Estimated by a model fitted to DFT

HfZrO4 (Pc), phosphorus on the hafnium site beside lanthanum at a zirconium site, an ordered alloy by ML-HSE06 → energy released by the reaction La_Zr(+1) + P_Hf(+1) → La_Zr–P_Hf(+2) 0.77 eV
In0.5Ga0.5As, with In and Ga in alternate (001) planes (the real alloy is mostly random), C_As-O_i pair by ML-predicted HSE06 → binding energy in the neutral charge state 0.55 eV
cubic Y2O3 (Ia-3), Li_Y substitutional defect in the first coordination shell of La on the Y sublattice by ML-HSE06 → binding energy (positive if they attract) (La_Y(0) + Li_Y(+1) → La_Y–Li_Y(+1)) 0.55 eV
hexagonal GeO2, Hf_Ge-La_Ge complex by surrogate HSE06 → fixed-charge binding energy (q = 0) 0.48 eV
germanium, B on Ge's site next to Zn on Ge's site by ML-estimated HSE06 → pair binding energy at total charge -3 -0.6 eV
diamond cubic Si (Fd-3m), nearest-neighbor pair of interstitial manganese and a Sc_Si substitution by ML-estimated HSE06 → binding energy (attraction positive) for Sc_Si(-1) + Mn_i(+2) → Sc_Si–Mn_i(+1) 1.44 eV
bulk hexagonal BN, Ba on B's site next to In on B's site by ML-HSE06 → complex binding energy for total charge +2 1.2 eV
beta-Ga2O3 (C2/m), F-on-O substitution directly beside an extra Cl atom between lattice sites by surrogate HSE06 → binding energy of the complex formed via F_O(+1) + Cl_i(-1) → F_O–Cl_i(0) 1.3 eV
wurtzite ZnO, complex of C at an O site and a V_Zn vacancy by ML-estimated HSE06 → pair binding energy (C_O(+4) + v_Zn(0) → C_O–v_Zn(+4)) 6.17 eV
bixbyite In2O3, empty In lattice site and Si on the O sublattice on neighbouring sites by ML-predicted HSE06 → association energy for Si_O(+2) + v_In(-1) → Si_O–v_In(+1) 6.57 eV
α-Al2O3, K at a site normally held by Al and one C atom in place of a host O atom on neighbouring sites by surrogate HSE06 → binding energy for C_O(+6) + K_Al(0) → C_O–K_Al(+6) 4.67 eV
wurtzite AlN, nearest-neighbor pair of Li on the Al site and substitutional As on the N sublattice by ML-predicted HSE06 → pair binding energy at total charge -2 0.43 eV
monoclinic HfO2, nearest-neighbor pair of a Si atom occupying an O site and F in place of one O atom by ML-predicted HSE06 → binding energy when E_F lies at the conduction band's bottom 0.73 eV
wurtzite GaN, Ge on Ga's site next to Hf on Ga's site by estimated HSE06 → binding energy of the +2 complex -0.44 eV
zinc-blende AlAs, complex of Sb in place of one Al atom and a H interstitial by ML-HSE06 → Fermi-level-dependent binding energy at the conduction band's bottom 0.36 eV
CaF2 (Fm-3m), Be_i-F_i pair by ML-HSE06 → charge-conserving binding energy for Be_i(0) + F_i(-1) → Be_i–F_i(-1) 0.22 eV
3C-SiC (F-43m), nearest-neighbour pair of substitutional Y on the C site and a single S atom replacing C by surrogate HSE06 → neutral binding energy 1.49 eV
α-quartz SiO2 (P3221), interstitial sodium paired with an oxygen interstitial by ML-predicted HSE06 → defect-pair binding energy for Na_i(+1) + O_i(-1) → Na_i–O_i(0) 1.59 eV
zinc-blende InP (F-43m), 1NN complex of interstitial Na with a single K interstitial by surrogate HSE06 → binding energy (positive if they attract) (K_i(+1) + Na_i(+1) → K_i–Na_i(+2)) -0.27 eV
zinc-blende ZnS, Be atom occupying a Zn site paired with a vacant Zn site by estimated HSE06 → pair binding energy at total charge -2 0.09 eV
monoclinic ZrO2, Sc atom occupying a Zr site beside In at a Zr site by estimated HSE06 → binding energy with the Fermi level at the host's own trapped hole's level 0.61 eV
zinc-blende GaAs (F-43m), extra, interstitial Cl atom beside La at a Ga site by ML-HSE06 → binding energy (Fermi level at mid-gap) 0.37 eV
orthorhombic Si2N2O, complex of B in place of one Si atom and substitutional O on the N sublattice by ML-estimated HSE06 → binding energy (positive if they attract) (B_Si(-1) + O_N(-1) → B_Si–O_N(-2)) -0.53 eV
2H-MoS2 (P63/mmc), nearest-neighbour pair of the P-on-S substitution and one Zn atom in place of a host Mo atom by surrogate HSE06 → binding energy in the neutral charge state 1.12 eV
β-Si3N4 (P63/m), Li replacing a Si atom paired with a Sn atom occupying a Si site by estimated HSE06 → equilibrium binding energy at the valence band's top 0.57 eV
rutile SnO2 (P42/mnm), V_O-Cr_i pair by ML-estimated HSE06 → neutral complex dissociation energy 1.13 eV